Output of a DFT surrogate for possibly hypothetical materials (not first-principles results).

We ran ML-r²SCAN on the (001) surface of LiCa2ReN4 (P21/m) and found that its ionization energy is 3.92 eV.
We ran ML-r²SCAN+rVV10 with HSE06 band edges on the AuAl2(111)/MoSSe monolayer (Se side down) contact (remark: this method failed a lab check) and found that its electron barrier is 0.73 eV.
When As1 Mg1 O3 S3 Sb1 (Cm) is calculated with ML-HSE06, the predicted band gap is 2.77 eV.
When the SrAl4O7(100)/GaAs(110) heterointerface, lattice match 2 is calculated with ML-r²SCAN+rVV10 with HSE06 band edges, the valence offset (film less substrate) is -2.62 eV.
We ran ML-r²SCAN on BaPtCu (P-6m2) and found that its plasma frequency is 3.86 eV.
We ran an ML model of the study of a defect (r²SCAN, against HSE06's band edges) on Nb on O's site in KTl7U2O10 (P1) (remark: further charges may be stable) and found that its defect's formation energy in mid-gap, under the growth that favours it is 5.94 eV.
We ran ML-r²SCAN+rVV10 on ScAl3(110) deposited on As2Se3(010) (remark: this method failed a lab check) and found that its work of separation is 1.65 J/m².
When P-4m2 AlGaAs2(100) [zincblende (110)] on Cmc21 BaZnF4(010) is calculated with ML-r²SCAN+rVV10 with HSE06 band edges, the valence offset (film less substrate) is 5.64 eV.